Rough figures, taken from calculations and perturbed at random

Calculations on O on N's site next to a vacancy of N in wurtzite GaN (P63mc) with approximate HSE06 yield a binding energy ((O_N–V_N)^0 formed from O_N^+1 + V_N^-1, isolated defects minus complex) of 1.08 eV.